Si–B–Li–O glass (23.7 at.% Si, 9.8 at.% B, 2.9 at.% Li and 63.6 at.% O) was studied in ML-r²SCAN with HSE06's shift (remark: a learned potential made the glass; this method failed a lab check), where its predicted band gap energy by the Tauc method equals 7.87 eV. Within ML-r²SCAN+rVV10 with HSE06 band edges, P-3m1 Ti2O(10-10) on Fm-3m NaCl(100) (remark: this method failed a lab check) is found to have a barrier height ΦBn of 0.93 eV. Within ML-r²SCAN+rVV10, monolayer α-In2Se3 (octahedral In down) on Ir(111) is found to have an unrelaxed separation energy per unit area of 1.65 J/m². P2PdRuZr2 (I-42d, #122) was studied in ML-r²SCAN, where its high-frequency dielectric constant ε∞ equals 18.5. Al3Ga on amorphous ZrO2 was studied in ML-r²SCAN (remark: a learned potential made the glass; this method failed a lab check), where its effective work function equals 3.69 eV. Within ML-r²SCAN+rVV10 with HSE06 band edges, a C substitutional on O (C_O) in AgCsO (I4/mmm, #139) (remark: further charges may be stable) is found to have an acceptor ionization energy (0/−1) of 2.45 eV. Al4C3(0001) on Ru(10-10) was studied in ML-r²SCAN+rVV10 (remark: this method failed a lab check), where its work of interfacial separation equals 2.75 J/m². Within ML-r²SCAN, the (1 1 0) surface of FeNiSi (Pnma, #62) is found to have a surface energy per unit area of 2.06 J/m².